At the ML-HSE06 hybrid DFT level, RbNaLu2S4 (P63mc, no. 186) shows an estimated band gap of 3.23 eV.
At the ML-HSE06 hybrid DFT level, Y5C3P (R3) shows an estimated band gap of 0.80 eV.
According to ML-HSE06+D3, zinc gallium telluride (I-4, no. 82) has an estimated band gap of 1.74 eV.
According to ML-HSE06 hybrid DFT, ZnAl3ZrN5 (R3m, no. 160) has an estimated band gap of 2.87 eV.
According to ML-GW (G₀W₀@r2SCAN), V2Mo2O11 (C2) has an estimated band gap of 2.97 eV.
At the ML-HSE06 hybrid DFT level, Rb3Ni(PO4)2 (C2/m, no. 12) shows an estimated band gap of 1.34 eV.
According to ML-GW (G₀W₀@HSE06), Cu2CdGa2Se5 (Cm, no. 8) has an estimated band gap of 0.80 eV.
At the ML-HSE06 hybrid DFT level, SrNd2O4 (Fd-3m, no. 227) (remark: 4f levels left out) shows an estimated band gap of 5.04 eV.
According to ML-HSE06 hybrid DFT, Gd2Si2Po4O15 (P4mm, no. 99) has an estimated band gap of 3.20 eV.
According to ML-HSE06 hybrid DFT, Y2SiI2 (R-3m, no. 166) has an estimated band gap of 0.41 eV.
At the ML-HSE06 hybrid DFT level, Ca3PtN (Pnma, no. 62) shows an estimated band gap of 0.00 eV.
At the ML-HSE06 hybrid DFT level, NbAl2Ga6W2O19 (Pmmm, no. 47) shows an estimated band gap of 1.22 eV.
At the ML-HSE06 hybrid DFT level, Sn3Te2S (C2/c, no. 15) shows an estimated band gap of 0.07 eV.
At the ML-HSE06 hybrid DFT level, BaDy2Mo4O11 (P3m1, no. 156) (remark: 4f levels left out) shows an estimated band gap of 1.33 eV.
At the ML-HSE06 hybrid DFT level, Ra3Sc3U3Ge6O28 (P-1) shows an estimated band gap of 3.78 eV.
At the ML-HSE06 hybrid DFT level, K18HgSbAs9 (P-1, no. 2) shows an estimated band gap of 0.91 eV.
At the ML-DD-RSH-CAM level, Al5O3N3 (P-62m) shows an estimated band gap of 6.13 eV.
At the ML-HSE06 hybrid DFT level, CsScV3CoGeO13 (P-1) shows an estimated band gap of 3.84 eV.
According to ML-HSE06 hybrid DFT, SrLaGaTiO6 (R3) has an estimated band gap of 4.93 eV.
According to ML-HSE06 hybrid DFT, Na2Ni5Mo4O16Cl4 (P-1, no. 2) has an estimated band gap of 4.02 eV.
At the ML-HSE06 hybrid DFT level, C6H10F6N2Si (P21, no. 4) shows an estimated band gap of 6.36 eV.
According to ML-HSE06 hybrid DFT, Mg3Au2Rh (Cm, no. 8) has an estimated band gap of 0.00 eV.
According to ML-HSE06 hybrid DFT, Rb2PO3 (C2/m, no. 12) has an estimated band gap of 5.59 eV.
At the ML-HSE06 with spin-orbit coupling level, K3GaSb2 (R32, no. 155) shows an estimated band gap of 1.27 eV.
According to ML-HSE06 hybrid DFT, Ca2PbTiO6 (P4mm, no. 99) has an estimated band gap of 2.70 eV.
According to ML-HSE06 hybrid DFT, In24As2O41 (P222, no. 16) has an estimated band gap of 2.36 eV.
According to ML-HSE06 with spin-orbit coupling, Sc12C5S (C2/m, no. 12) has an estimated band gap of 0.00 eV.
According to ML-HSE06 hybrid DFT, Cs2Pd(TeO3)2 (C2/m, no. 12) has an estimated band gap of 3.15 eV.
According to ML-HSE06 hybrid DFT, MnNCl (Pmmn, no. 59) has an estimated band gap of 0.20 eV.
According to ML-HSE06 hybrid DFT, MgZnRh4O8 (C2, no. 5) has an estimated band gap of 2.76 eV.
According to ML-HSE06 hybrid DFT, BaSr6C10 (R3, no. 146) has an estimated band gap of 1.46 eV.
According to ML-HSE06 hybrid DFT, NaIn(PO4)F (C2/c, no. 15) has an estimated band gap of 5.38 eV.